Estimates, from a fitted model

Columns: ML-estimated Debye θ [K]; ML-estimated coefficient of thermal expansion [ppm/°C]; ML-estimated modulus of compression [GPa]; ML-estimated volume per atom V₀ [Å³ per atom]
Na0.56Ca0.44Cu3Ru4O12: 527 8.7 230 10.1
GaPO3: 368 14.8 49 13.0
Ta2MnB2: 548 6.9 280 11.3
PtBr4: 126 29.3 16 28
ZrF1.58S0.0156Se0.3744: 347 11.5 80 15.1
YSr2TeO6: 472 8.7 140 14.0
Al2ZnTeSe3: 260 8.7 45 25
BaFe4: 243 12.4 68 17.9
CaTlNi4 [F-43m]: 282 14.3 120 14.9
PdO3: 368 12.4 79 11.3
RbAg2BO3: 201 20.2 48 16.1
LiGeB2: 657 10.7 90 11.4
PtPd2Sn: 291 13.1 190 15.6
BPtGe: 289 9.4 190 13.0
Hf3Au: 235 8.7 150 20
Pd0.85Rh0.15: 296 11.6 190 14.7